{"compound": "triclinic VNbTi₃Sc₆C₈", "space_group": "#1", "system": "(01-2) facet", "method": "ML-r2SCAN meta-GGA", "surface energy per unit area [J/m2]": 1.66}